Machine-learning estimates, not calculations

Within estimated HSE06, Pt on C's site next to interstitial Cr in C (Fd-3m) (remark: shallow levels aren't counted) is found to have a trap depth E$_{c}$ − E$_{t}$ (+1/0) of 3.29 eV. Within estimated HSE06, a nearest-neighbor La$_{\mathrm{Hf}}$–Ga$_{\mathrm{Hf}}$ pair in HfZrO$_{4}$ (Pc, monoclinic) (long-range-ordered alloy) (remark: shallow levels aren't counted) is found to have a trap depth E$_{c}$ − E$_{t}$ (+2/+1) of 5.13 eV. Within ML-estimated HSE06, a nearest-neighbor O$_{\mathrm{i}}$–Mn$_{\mathrm{Ga}}$ pair in monoclinic Ga$_{2}$O$_{3}$ (remark: shallow levels aren't counted) is found to have a trap depth E$_{c}$ − E$_{t}$ (−2/−3) of 0.16 eV. Within ML-predicted HSE06, a nearest-neighbor V$_{\mathrm{Hf}}$–Mo$_{\mathrm{Hf}}$ pair in o-HfO$_{2}$ (Pca2$_{1}$, orthorhombic) (remark: shallow levels aren't counted) is found to have a trap depth E$_{c}$ − E$_{t}$ (−4/−5) of 0.91 eV.